Estimated by a model fitted to DFT

* Pm-3m HoRh(111) on Im-3m Ta(100): ML-estimated r2SCAN+rVV10 ideal work of separation (W_sep) 4.3 J m⁻²
* Cmcm HfGe2(010) on Fdd2 PtF4(010): ML-estimated r2SCAN+rVV10 (remark: this method failed a lab check: work of separation) ideal work of separation (W_sep) 5.04 J m⁻²
* Pmn21 Ag3AsS4(010) on C2/c YNbO4(22-1): ML-estimated r2SCAN+rVV10 ideal work of separation (W_sep) 0.69 J m⁻²
* hexagonal AlN(101̄0)/orthorhombic BaBr₂(001) interface: ML-estimated r2SCAN+rVV10 ideal work of separation (W_sep) 0.68 J m⁻²
* C15 LuIr₂(111)/ilmenite-type CaSnO₃(011̄2) interface: ML-estimated r2SCAN+rVV10 (remark: this method failed a lab check: work of separation) ideal work of separation (W_sep) 2.31 J m⁻²
* rhombohedral B₁₃C₂(0001)/tetragonal MnF₂(101) interface: ML-estimated r2SCAN+rVV10 (remark: this method failed a lab check: work of separation) ideal work of separation (W_sep) 2.16 J m⁻²
* hcp Os(0001)/cubic GaAs(111)A interface: ML-estimated r2SCAN+rVV10 (remark: this method failed a lab check: work of separation) ideal work of separation (W_sep) 2.11 J m⁻²
* cubic VN(100)/PbFCl-type BaHBr(001) interface: ML-estimated r2SCAN+rVV10 (remark: this method failed a lab check: work of separation) ideal work of separation (W_sep) 0.37 J m⁻²
* rutile-structured IrO₂(110) covered by Li(110): ML-estimated r2SCAN+rVV10 (remark: this method has passed no lab check, and failed one on pairs that react) separation work 3.49 J m⁻²
* orthorhombic LiC(011)/tetragonal ThOTe(001) interface: ML-estimated r2SCAN+rVV10 ideal work of separation (W_sep) 0.29 J m⁻²
* hexagonal TaS₂(0001)/tetragonal Ta₂B(001) interface: ML-estimated r2SCAN+rVV10 ideal work of separation (W_sep) 2.78 J m⁻²
* cubic DyH₂(110)/cubic SrTl(100) interface: ML-estimated r2SCAN+rVV10 ideal work of separation (W_sep) 1.13 J m⁻²
* cubic ZrRu(111)/orthorhombic Sr₂Si(100) interface: ML-estimated r2SCAN+rVV10 (remark: this method failed a lab check: work of separation) ideal work of separation (W_sep) 2.38 J m⁻²
* cubic ScPdSb(110)/cubic CdSe(100) interface: ML-estimated r2SCAN+rVV10 ideal work of separation (W_sep) 1.6 J m⁻²
* P63/mmc Co(0001) on I4/mcm W2B(211): ML-estimated r2SCAN+rVV10 ideal work of separation (W_sep) 5.13 J m⁻²
* cubic CoGa(110)/rhombohedral Ba₂PCl(011̄2) interface: ML-estimated r2SCAN+rVV10 (remark: this method failed a lab check: work of separation) ideal work of separation (W_sep) 0.63 J m⁻²
* P63/mcm Ti5Si3(10-10) on Fm-3m ScB12(110): ML-estimated r2SCAN+rVV10 ideal work of separation (W_sep) 5.2 J m⁻²
* R-3m LiPb(10-11) on Pnma Ru2Si(010): ML-estimated r2SCAN+rVV10 ideal work of separation (W_sep) 2.12 J m⁻²
* I41/a CaZnF4(001) on Fm-3m SrPo(100): ML-estimated r2SCAN+rVV10 ideal work of separation (W_sep) 0.63 J m⁻²
* Ga-ended 211 MAX-structured Ti₂GaC(0001) covered by TiAl(101): ML-estimated r2SCAN+rVV10 (remark: this method has passed no lab check, and failed one on pairs that react) separation work 3.27 J m⁻²
* monoclinic NbSe₃(001)/tetragonal CuGaSe₂(101) interface: ML-estimated r2SCAN+rVV10 (remark: this method failed a lab check: work of separation) ideal work of separation (W_sep) 0.44 J m⁻²
* rock-salt HoS(100)/scheelite-type CaZnF₄(101) interface: ML-estimated r2SCAN+rVV10 (remark: this method failed a lab check: work of separation) ideal work of separation (W_sep) 1.44 J m⁻²
* orthorhombic NiSi(111)/orthorhombic Cu₂GeTe₃(010) interface: ML-estimated r2SCAN+rVV10 ideal work of separation (W_sep) 1.7 J m⁻²
* L10 NbIr(100)/orthorhombic Mo₂C(111) interface: ML-estimated r2SCAN+rVV10 ideal work of separation (W_sep) 5.08 J m⁻²